Estimates from a network trained on simulations for materials that may not exist (not calculations).

1. yttrium dicarbide/germanium(001): ML-r²SCAN with HSE06 band edges (remark: this method failed a lab check) electron barrier 0.39 eV
2. Sn3Ge2 (space group R-3m), (10-17) slab: ML-r2SCAN work function 4.37 eV
3. Rb3RuO3 (space group Cmcm), (130) slab: ML-r2SCAN surface energy 0.32 J/m²
4. single-layer tin diselenide/Ti2CCl2: ML-r²SCAN+rVV10 with HSE06 band edges (remark: this method failed a lab check) electron barrier 0.20 eV